Surrogate-model predictions

Formula, Symmetry, Case, Theory, Binding energy of the complex formed via Nb_Hf(+1) + W_Hf(+1) → Nb_Hf–W_Hf(+2) [eV]
HfO2, Pca21, nearest-neighbor pair of tungsten replacing a hafnium atom and a Nb_Hf substitution, ML-estimated HSE06, 0.07